Sr4Ta2O9 (C2/c) was studied in ML-r²SCAN, where its effective mass of a hole (m*h) equals 9.8 m_0.

the InNbSn (110) surface (#127) was studied in ML-r²SCAN, where its γ_surf equals 1.05 J m-2.